Estimates, from a fitted model

# ML-estimated linear thermal expansivity [10⁻⁶/K]; ML-estimated Debye temperature [K]; ML-estimated enthalpy of formation from the elements [eV/atom]
Na2Ge3H4N6 = 13.1, 452, -0.32
ZnCl1.88Br0.12 = 23.3, 184, -1.43
Pt0.65Rh0.35 = 8.7, 318, 0.01
YNi0.96Li0.4Nd0.6 = 15.1, 201, -0.27
Zr2N2Se = 7.9, 455, -1.88
Hf0.1Zr0.9Br2.87 = 25.8, 154, -1.63
NdYO3 = 9.3, 445, -3.84
CoGe2 = 14.5, 397, -0.14